Approximate values from a learned model for possibly hypothetical materials:

Calculations on Y2C(0001) grown on Hf(10-10) with ML-r2SCAN+rVV10 (remark: this method failed a lab check) yield a work of separation W_sep of 2.57 J/m².